Surrogate-model predictions

When a film of LaRu2(110) [Fd-3m] on iridium oxide (101) [P42/mnm] is calculated with surrogate r²SCAN+rVV10, the work of separation is 3.8 J/m2.

We ran surrogate r²SCAN+rVV10 on a film of titanium aluminide (101) [P4/mmm] on iridium(110) [Fm-3m] and found that its work of separation is 5.5 J/m2.

When platinum(001) on top of titanium disilicide (111) (C54 type) is calculated with surrogate r²SCAN+rVV10 (remark: this method has passed no lab check, and failed one on pairs that react), the work of separation is 4.6 J/m2.

We ran surrogate r²SCAN+rVV10 on tantalum(110) on top of MnP-structured platinum silicide (011) (remark: this method has passed no lab check, and failed one on pairs that react) and found that its work of separation is 3.8 J/m2.

We ran surrogate r²SCAN+rVV10 on a film of zirconium diboride (0001) [P6/mmm] on Ta3B2(100) [P4/mbm] and found that its work of separation is 5.5 J/m2.

When a film of potassium bromide (100) [Fm-3m] on strontium metaantimonate (10-12) [P-31m] is calculated with surrogate r²SCAN+rVV10, the work of separation is 0.4 J/m2.

We ran surrogate r²SCAN+rVV10 on a film of vanadium monoboride (010) [Cmcm] on magnesium metagermanate (110) [C2/c] (remark: this method failed a lab check: work of separation) and found that its work of separation is 2 J/m2.

We ran surrogate r²SCAN+rVV10 on a film of LaCu2(0001) [P6/mmm] on titanium aluminide (101) [P4/mmm] and found that its work of separation is 3.1 J/m2.

We ran surrogate r²SCAN+rVV10 on Fm-3m Co(111) on I4/mmm MoSi2(110) and found that its work of separation is 4.2 J/m2.

When a film of Zr5Te4(100) [I4/m] on lanthanum tantalate (001) [P21/c] is calculated with surrogate r²SCAN+rVV10 (remark: this method failed a lab check: work of separation), the work of separation is 0.5 J/m2.

We ran surrogate r²SCAN+rVV10 on a film of YPt2(100) [Fd-3m] on gallium nitride (10-10) [P63mc] (remark: this method failed a lab check: work of separation) and found that its work of separation is 3 J/m2.

We ran surrogate r²SCAN+rVV10 on a film of Si3Ge(110) [P-4m2] [diamond structure (100)] on calcium titanate (010) [Pnma] and found that its work of separation is 1.7 J/m2.

When a film of tantalum carbide (100) [Fm-3m] on thallium bromide (110) [Pm-3m] is calculated with surrogate r²SCAN+rVV10 (remark: this method failed a lab check: work of separation), the work of separation is 0.7 J/m2.

When a film of Ca2ZnN2(001) [I4/mmm] on beryllium telluride (100) [F-43m] is calculated with surrogate r²SCAN+rVV10, the work of separation is 1.6 J/m2.

We ran surrogate r²SCAN+rVV10 on a film of platinum ditelluride (0001) [P-3m1] on ThRh3(111) [Pm-3m] and found that its work of separation is 2.1 J/m2.

We ran surrogate r²SCAN+rVV10 on a film of bismuth dioxide (100) [C2/c] on molybdenum trioxide (100) [Pnma] and found that its work of separation is 0.2 J/m2.

We ran surrogate r²SCAN+rVV10 on a film of PtAl(100) [P213] on titanium hydride (101) [I4/mmm] and found that its work of separation is 2 J/m2.

We ran surrogate r²SCAN+rVV10 on a film of ruthenium(10-11) [P63/mmc] on Cu3AsS4(010) [Pmn21] (remark: this method failed a lab check: work of separation) and found that its work of separation is 3 J/m2.

We ran surrogate r²SCAN+rVV10 on a film of lithium zinc phosphide (110) [F-43m] on lithium telluride (111) [Fm-3m] and found that its work of separation is 0.6 J/m2.

We ran surrogate r²SCAN+rVV10 on a film of molybdenum disilicide (110) [I4/mmm] on ErMg(100) [Pm-3m] and found that its work of separation is 3.2 J/m2.

We ran surrogate r²SCAN+rVV10 on a film of nickel carbide (01-12) [R-3c] on tungsten disilicide (101) [I4/mmm] and found that its work of separation is 4.3 J/m2.

We ran surrogate r²SCAN+rVV10 on a film of YZn(100) [Pm-3m] on ruthenium(10-11) [P63/mmc] and found that its work of separation is 4 J/m2.

We ran surrogate r²SCAN+rVV10 on V(110) on Al2SiO5(101) (andalusite structure) (remark: this method failed a lab check: a work of adhesion's change between two substrates) and found that its work of separation is 1.8 J/m2.

We ran surrogate r²SCAN+rVV10 on a film of dysprosium(0001) [P63/mmc] on trivanadium silicide (111) [Pm-3n] and found that its work of separation is 3.3 J/m2.